1. EuBe3O4 (europium beryllium oxide) (P-62c), calculated at 300 K: ML-r²SCAN phonon thermal conductivity (κph) 9.5 W m⁻¹ K⁻¹
2. Tl2CaCr2O8 (R-3m): ML-HSE06 estimated E_gap with SO coupling 3.35 eV
3. CaIrPtGe2 (calcium iridium platinum germanide) (P4/nmm): ML-r²SCAN interband ε2 at 3 eV 8.5
4. K2WO4 (I4/mmm): ML-r2SCAN shifted to the HSE06 gap α_dir(589 nm) 0.0 per μm
5. CaLaC4 (calcium lanthanum carbide) (C2): ML-r²SCAN electronic density of states at the Fermi level N(EF) 0.266 per eV per atom
6. Rh2InAs (rhodium indium arsenide) (Pmn21): ML-r²SCAN L* 76.6
7. zinc orthostannate (100) [Imma] [spinel (110)]/silver hexafluoroantimonate (100) [Ia-3] interface: ML-r2SCAN+rVV10 interface dipole Δ -0.12 eV
8. Ca-Ta-Ni-Ir compound CaTa6Ni3Ir2 (R-3m): ML-r²SCAN lowest plasmon energy ħω_pl 17.5 eV